At the ML-r2SCAN+rVV10 level, Cu (111) on a NiSb (10-10) substrate shows a contact potential of 0.20 eV.
According to ML-r2SCAN+rVV10, VB2 (10-11) on a PtSe2 (0001) substrate has a contact potential of -0.14 eV.
According to ML-r2SCAN+rVV10, I4/mcm CuAl2(110) on R-3m Bi4Se3(0001) has a contact potential of -0.10 eV.
According to ML-r2SCAN+rVV10, TiSi2 (001) [Fddd] on a PdSi (011) substrate has a contact potential of -1.15 eV.
According to ML-r2SCAN+rVV10, Pt (100) on a TiC (100) substrate, coincidence cell 2 has a contact potential of 1.21 eV.
At the ML-r2SCAN+rVV10 level, P4/mmm TiAlN2(001) [rock salt (100)] on I4/mmm MoSi2(001) shows a contact potential of -2.96 eV.
At the ML-r2SCAN+rVV10 level, P4/mmm FePt(101) on P63/mmc Ti(10-10) shows a contact potential of 0.95 eV.
At the ML-r2SCAN+rVV10 level, ZrH2 (101) on an OsSi2 (021) [Cmcm] substrate shows a contact potential of -1.13 eV.
At the ML-r2SCAN+rVV10 level, Sn (110) on a LaCu2 (10-11) substrate shows a contact potential of 1.40 eV.
At the ML-r2SCAN+rVV10 level, Ti5Si3 (10-10) on a Dy (0001) substrate shows a contact potential of 0.65 eV.
According to ML-r2SCAN+rVV10, P6/mmm YCu5(0001) on I-43d Cu15Si4(110) has a contact potential of -0.11 eV.
According to ML-r2SCAN+rVV10, I4/mcm Fe2B(001) on Fd-3m LaRu2(110) has a contact potential of 1.89 eV.
At the ML-r2SCAN+rVV10 level, MgCu2 (100) on a cubic TaN (100) substrate shows a contact potential of 1.19 eV.
At the ML-r2SCAN+rVV10 level, AuSn (10-11) on a TiB (001) substrate shows a contact potential of 0.81 eV.
At the ML-r2SCAN+rVV10 level, YCu5 (11-21) on a NbB2 (10-11) substrate, coincidence cell 2 shows a contact potential of -0.47 eV.
According to ML-r2SCAN+rVV10, Ti5Si3 (0001) on a TiN (100) substrate has a contact potential of 0.27 eV.
At the ML-r2SCAN+rVV10 level, Pnma SrRuO3(010) on Fm-3m Cu(111), fit 2 shows a contact potential of -0.21 eV.
According to ML-r2SCAN+rVV10, PdCoO2 (0001) on a TiN (100) substrate has a contact potential of 1.81 eV.
According to ML-r2SCAN+rVV10, PtSn (10-10) on an AuZn (110) substrate has a contact potential of -0.47 eV.
According to ML-r2SCAN+rVV10, B13C2 (0001) on an AuSn (0001) substrate has a contact potential of 0.65 eV.
At the ML-r2SCAN+rVV10 level, Al (111) on a Ni2Si (001) substrate shows a contact potential of -0.62 eV.
At the ML-r2SCAN+rVV10 level, ScAl3 (111) on a CuS (0001) substrate, coincidence cell 2 shows a contact potential of 0.47 eV.
According to ML-r2SCAN+rVV10, Rh (100) on a Ca (111) substrate has a contact potential of 2.07 eV.
At the ML-r2SCAN+rVV10 level, tetragonal MoO2 (101) on a NbFe (101) [P4/mmm] substrate shows a contact potential of -0.63 eV.
According to ML-r2SCAN+rVV10, VB (111) on a PrPt2 (110) substrate has a contact potential of 1.05 eV.
According to ML-r2SCAN+rVV10, α-W (110) on a ZrMo2 (111) substrate has a contact potential of 0.31 eV.
At the ML-r2SCAN+rVV10 level, ZrN (100) on a PrHg (110) substrate shows a contact potential of -1.19 eV.
According to ML-r2SCAN+rVV10, NbP (103) on a WP2 (111) substrate, coincidence cell 4 has a contact potential of 0.30 eV.
At the ML-r2SCAN+rVV10 level, PtSi (011) on a TiB2 (0001) substrate shows a contact potential of 0.14 eV.
According to ML-r2SCAN+rVV10, Cu3Al (021) on a CoGe2 (201) substrate has a contact potential of 0.01 eV.
According to ML-r2SCAN+rVV10, Zn (0001) on a K (110) substrate has a contact potential of 1.83 eV.
According to ML-r2SCAN+rVV10, hexagonal C (0001) on a TiSi (110) substrate has a contact potential of 0.17 eV.